Rough figures, taken from calculations and perturbed at random.

Within approximate r2SCAN, the pair binding energy for C_As′ + V_As••• → (C_As-V_As)•• (positive = bound) for a C–vacancy defect pair (CAs–VAs) in aluminum arsenide (AlAs) comes to 1.2 eV.
Method: approximate PBE0; property: pair binding energy for As_Ge• + As_Ge• → (As_Ge-As_Ge)•• (positive = bound); structure: an As–As defect pair (AsGe–AsGe) in tetragonal germanium oxide; value: about -0.4 eV.
Note that the approximate HSE06 pair binding energy for Fermi level at the host's own trapped hole's level (positive = bound) for a Hf–Zr defect pair (HfY–ZrY) in cubic yttrium(III) oxide is about -0.16 eV.
Going by approximate HSE06, the pair binding energy for n-type limit, EF = Ec (positive = bound) for a Ga–Cu defect pair (Ga_Al–Cuᵢ) in corundum (aluminium oxide) (remark: the host may rearrange around Ga_Al–Cu_i(-1); some electrons of Ga_Al(-2) may be the host's own; the host may rearrange around Cu_i(-1)) should be -0.11 eV.
